A fitted model's guesses (not first-principles results):

ML-r²SCAN gives Ga3La2 [Fdd2, no. 43] a phonon-limited resistivity at 300 K of 161 μΩ cm.
ML-r²SCAN predicts that Ge2LuNi2 [I4/mmm, no. 139] has a phonon-limited resistivity at 300 K of 21.7 μΩ cm.